crystal & theory & remark & φ$_{Bn}$ [eV] \\
\hline
P2$_1$/c MoO$_2$(100)/P6$_3$/mmc BN(0001) & ML-r2SCAN+rVV10 with HSE06 band edges & this method failed a lab check & 3.18 \\